# Output of a DFT surrogate for real and hypothetical materials

Q: What does ML-r²SCAN+rVV10 with HSE06 band edges give for Pnma CaZrO3(001) on I-42d SiO2(100), fit 3?
A: The valence-band offset (CaZrO3 minus SiO2) is 1.37 eV.

Q: What does ML-HSE06 give for Na2CaScInSnF12 [I-4]?
A: The estimated energy band gap is 5.18 eV.